Neural-network predictions for known or invented materials (not calculations):

We ran ML-r2SCAN+rVV10 with HSE06 band edges on monolayer PdSe2 on 1T-TaS2 (remark: this method failed a lab check) and found that its electron barrier is 1.43 eV.

We ran ML-r2SCAN+rVV10 with HSE06 band edges on monolayer α-In2Se3 (octahedral In down) on 1T-TaS2 (remark: this method failed a lab check) and found that its electron barrier is 0.01 eV.

When monolayer α-In2Se3 (octahedral In down) on Sn(101) is calculated with ML-r2SCAN+rVV10 with HSE06 band edges (remark: this method failed a lab check), the electron barrier is -0.46 eV.

We ran ML-r2SCAN+rVV10 with HSE06 band edges on the Td-MoTe₂/1L-WSi₂N₄ junction (remark: this method failed a lab check) and found that its electron barrier is 1.68 eV.